ErCu6Si2 in P4/mmm by ML-r²SCAN => bare plasma frequency ωpl 5.7 eV